## oxygen in iridium at 750 K
ML-r²SCAN results
Gibbs free energy of grain boundary segregation: -1.36 eV

## non-crystalline W15.2Ta6.5Ge5.4O72.8
ML-r²SCAN results
remark: a learned potential made the glass
static dielectric constant ε_0: 10.8

## Ta2B–Si (001) interface
ML-r²SCAN with HSE06 band edges results
remark: this method failed a lab check
barrier height Φ_Bn: 0.37 eV

## InGa2Se3 [#164], V_Se[0] center, selenium chemical potential at its upper limit
ML-r²SCAN+rVV10 results
E_f: 2.42 eV

## Mg2GeBiAu6(010) surface [#2]
ML-r²SCAN results
surface energy γ: 0.58 J m-2

## Ir [#225], single silicon impurity atom
ML-r²SCAN results
solution energy referenced to the solute's elemental chemical potential: -0.43 eV

## tetragonal AlGaAs2 (100) [zincblende (110)] covered by tetragonal FePt (001)
ML-r²SCAN+rVV10 with HSE06 band edges results
remark: this method failed a lab check
barrier height Φ_Bn: 0.85 eV

## TiO2 (100) [P42/mnm] covered by hexagonal Hf (10-11)
ML-r²SCAN+rVV10 with HSE06 band edges results
remark: this method failed a lab check
barrier height Φ_Bn: 0.39 eV

## PbFCl-type LaSF (001) with a trigonal SrGeTeO6 (0001) overlayer, coincidence cell 2
ML-r²SCAN+rVV10 with HSE06 band edges results
valence band discontinuity ΔE_v (positive if higher in the film): 0.72 eV

## Ti3Ni4As4 [#121], V_Ti center, growth conditions giving the lowest defect formation energy
ML-r²SCAN with HSE06 band edges results
remark: further charges may be stable
midgap formation energy: 2.17 eV

## Ta2Mo2O3(010) surface [#12]
ML-r²SCAN results
electron work function: 3.94 eV

## Ag3Cl2F [I4/mmm], interstitial Ag
ML-HSE results
remark: further charges may be stable
(-/0) defect level above the top of the valence band: 2.13 eV

## TlScS2 [R-3m]
ML-r²SCAN+rVV10 results
hole eff. mass: 0.33 mₑ

## BeCa3Se4 [I-42m]
ML-HSE results
optical permittivity ε_opt: 4.25

## Ti3B2 [Cmmm], B migration by the interstitial mechanism, path: the easiest
ML-r²SCAN on a learned potential's paths results
migration barrier: 1.47 eV

## orthorhombic ZnGeN2 (100) covered by face-centered cubic Au (111)
ML-r²SCAN+rVV10 with HSE06 band edges results
remark: this method failed a lab check
barrier height Φ_Bn: 1.57 eV

## Y (10-10) contact to ML GeSe
ML-r²SCAN+rVV10 with HSE06 band edges results
remark: this method failed a lab check
barrier height Φ_Bn: 1.00 eV

## Fe (110) bonded to paratellurite-type TeO2 (100)
ML-r²SCAN+rVV10 with HSE06 band edges results
barrier height Φ_Bn: 2.04 eV

## TaSi3 [#21]
ML-r²SCAN results
bulk modulus B: 167 GPa

## HfMoSi(101) surface [#62]
ML-r²SCAN results
electron work function: 3.89 eV

## non-crystalline Si25.3La7.1Sr3.2O64.4
ML-r²SCAN results
remark: a learned potential made the glass
formation energy per atom: -3.13 eV/atom

## non-crystalline silicon-antimony-sulfur (14 at.% Si, 9 at.% Sb and 77 at.% S)
an ML model of a learned potential results
ρ: 2.27 g/cm3

## Cd2ZnS2Se [Cmc21]
ML-HSE results
optical permittivity ε_opt: 5.41

## TaSi2 on N-terminated diamond(110)
ML-r²SCAN with HSE06 band edges results
remark: this method failed a lab check
barrier height Φ_Bn: 2.50 eV

## non-crystalline germanium-tellurium-selenium (19 at.% Ge, 35 at.% Te and 46 at.% Se)
ML-r²SCAN+rVV10 results
remark: a learned potential made the glass
formation energy per atom: -0.06 eV/atom

## NaY2MgScTe6(110) surface [#10]
ML-r²SCAN results
surface energy γ: 0.42 J m-2

## SmVB4 [#55]
ML-GW (G0W0 from HSE06) results
remark: 4f levels left out
predicted bandgap energy: 0.32 eV

## amorphous cobalt-barium-titanium-phosphorus (57 at.% Co, 23 at.% Ba, 12 at.% Ti and 8 at.% P)
ML-r²SCAN results
remark: a learned potential made the glass; the modulus is about 15% above a fully relaxed glass's
Young modulus: 47.0 GPa

## Zr7Te [#225], Zr–Te exchange defect, charge: 0
ML-r²SCAN results
close anti-site pair energy: 1.23 eV

## Au (111) bonded to wurtzite-type AlN (11−20)
ML-r²SCAN+rVV10 results
remark: this method failed a lab check
interface separation energy: 1.45 J m-2

## CrN(100) surface [#62]
ML-r²SCAN results
surface energy γ: 2.32 J m-2

## CoRh16V15O56 [R-3m]
ML-r²SCAN results
predicted bandgap energy: 0.08 eV